Estimated by a model fitted to DFT

Formula; Method; Work of separation [J/m²]
P4_2/mnm IrO2(101) on a R-3m Ti8C5(0001) substrate; estimated r2SCAN+rVV10; 6.6